K$_3$Sr$_2$PaS$_6$ (C2/m, #12)
functional: ML-r2SCAN and r2SCAN+rVV10
static dielectric constant κ: 9.6

Zn (P6$_3$/mmc, #194), single manganese impurity atom
functional: ML-r²SCAN
enthalpy of dissolution of the solute from its elemental form: 0.14 eV

YCuS$_2$(100)/NaBiO$_3$(0001)
functional: ML-r2SCAN+rVV10
remark: this method failed a lab check
work of separation (WoS): 0.75 J/m^2

In$_{0.375}$Ga$_{0.625}$As$_{0.0625}$Sb$_{0.9375}$/Ga$_{0.875}$In$_{0.125}$Sb on a (001) GaSb substrate
functional: ML-HSE06 with spin–orbit coupling
remark: this method failed a lab check
valence band offset of the first layer with respect to the second layer: 0.05 eV

La3Y3P2O14 (P2/c)
functional: ML-r²SCAN
r2SCAN-BTE orientationally averaged lattice thermal conductivity at 300 K in the isotopically pure limit: 2.36 W/mK

SrNAl$_6$ (P4/mmm, #123), (001) facet
functional: ML-r²SCAN
electron work function: 2.93 eV

Hf$_2$Au on a ZnO(000$\bar{1}$) substrate
functional: ML-r2SCAN with HSE06 band edges
remark: this method failed a lab check
n-type SBH: -0.11 eV

La$_2$GaFeO$_6$ (P$\bar{1}$, #2), (110) facet
functional: ML-r2SCAN+U
ionisation energy: 4.93 eV

Zn$_{0.5}$Cd$_{0.5}$Se$_{0.9375}$Te$_{0.0625}$/InP$_{0.3125}$As$_{0.6875}$ on a (001) InP substrate
functional: ML-HSE06 with spin–orbit coupling
remark: this method failed a lab check
conduction band offset of the second layer with respect to the first layer: -0.31 eV

amorphous SiO$_2$/HfO$_2$ interface modified by an oxide layer of 75 at.% V and 25 at.% Be on a cation basis
functional: ML-r²SCAN
remark: a learned potential made the glass; this method failed a lab check; the HfO2 is largely crystalline
threshold voltage shift: -0.088 V

P63/mmc Ta2AlC(0001) on Pnnm InS(101)
functional: ML-r2SCAN+rVV10
remark: this method failed a lab check
work of separation (WoS): 3.22 J/m^2

CdZnTe$_2$(100) [zincblende (110)]/tetragonal BaTiO$_3$(100) interface
functional: ML-r2SCAN+rVV10 with HSE06 band edges
valence band offset of the film with respect to the substrate: 2.54 eV

Sn$_7$V$_6$O$_{19}$ (P$\bar{1}$, #2)
functional: ML-r2SCAN+U
hole eff. mass: 4.5 m_0

ScHf$_6$NbAl$_{16}$ (C2, #5), (100) facet
functional: ML-RPBE
O adsorption energy (RPBE): -1.96 eV

C$_{17}$H$_{15}$ClO (C2, #5)
functional: ML-r2SCAN+rVV10
CBM effective mass: 6.2 m_0

VAl$_3$ (Pm$\bar{3}$m, #221)
functional: ML-PBEsol
formation energy per atom: -0.24 eV atom⁻¹